Estimated by a model fitted to DFT

At the ML-HSE06 level, Nb on Si's site next to interstitial Li in alpha-quartz SiO2 (P3221) (remark: shallow levels aren't counted) shows a trap depth Ec − Et (2+/+) of 4.4 eV.